Calculated results with some random noise added

approximate DFT-r2SCAN gives Pt migration by the interstitial mechanism in SiC [F-43m] (3C, charge 0) a migration barrier for 3D diffusion of 2.68 eV.